Surrogate-model predictions

Crystal; System; Functional; Remark; Thermodynamic +5/+3 level above the valence band [eV]
monoclinic HfO2; complex of Nb on the Hf site and a C interstitial; ML-estimated HSE06; shallow levels aren't counted; 2.54